PbMnF$_{6}$ in No. 148, neutral F-site vacancy (V$_\text{F}$), F-rich by ML-r2SCAN+U -> formation energy 3.55 eV
Rh$_{2}$CaGeP in No. 109 by ML-r2SCAN meta-GGA -> shear modulus 64 GPa
Rh$_{7}$Mn$_{6}$FeLa$_{2}$O$_{24}$ in No. 148 by ML-HSE06 hybrid DFT -> predicted band gap 1.96 eV
Cu$_{3}$Ga$_{2}$Zn$_{8}$Mg$_{5}$ in No. 227 by ML-r2SCAN meta-GGA -> bulk modulus 82 GPa
Rh(111) contact to single-layer GeS by ML-r2SCAN+rVV10 -> unrelaxed work of separation 2.50 J/m²
RbTaF6 in P42/mcm, (201) surface, from the bulk band edges by ML-r2SCAN meta-GGA -> ionization energy 10.02 eV
crystalline CoAlN$_{2}$ on a-ZrO$_{2}$ by ML-r2SCAN meta-GGA (remark: a learned potential made the glass) -> unrelaxed work of separation 2.60 J/m²
BaSn$_{0.25}$Hf$_{0.75}$O$_{3}$/SrZrO$_{3}$ interface (substrate: SrGeO$_{3}$(001)) by an ML model of a dielectric-dependent hybrid + SOC (remark: this method failed a lab check) -> electron barrier from the first layer into the second -0.32 eV